Surrogate-model predictions

Br on Ge's site next to Sr on Ge's site in diamond-cubic Ge (Fd-3m) was studied in ML-predicted HSE, where its association energy (positive means attraction) for EF at the VBM equals 1.85 eV.
Within ML-estimated HSE, the Cu-P pair (Cuᵢ–P(Si)) in alpha-quartz silica is found to have an association energy (positive means attraction) for P(Si)′ + Cuᵢ′ -> (P(Si)-Cuᵢ)′′ of 0.47 eV.